Estimated by a model fitted to DFT

When a film of orthorhombic YF<sub>3</sub>(101) on tetragonal Bi<sub>2</sub>O<sub>2</sub>Te(101) is calculated with ML-predicted r2SCAN+rVV10, the interfacial work of separation is 0.5 J m⁻².
We ran ML-predicted r2SCAN+rVV10 on a film of hexagonal Ti<sub>2</sub>InN(0001) on hexagonal CdBr<sub>2</sub>(0001) [4H polytype] (remark: this method failed a lab check: work of separation) and found that its interfacial work of separation is 1.8 J m⁻².
We ran ML-predicted r2SCAN+rVV10 on a film of tetragonal Nb<sub>5</sub>Te<sub>4</sub>(110) on cubic Xe(111) (remark: this method failed a lab check: work of separation) and found that its interfacial work of separation is 0.2 J m⁻².
We ran ML-predicted r2SCAN+rVV10 on I4/mmm VNi3(001) on Pm-3m TmAu(111) and found that its interfacial work of separation is 3.3 J m⁻².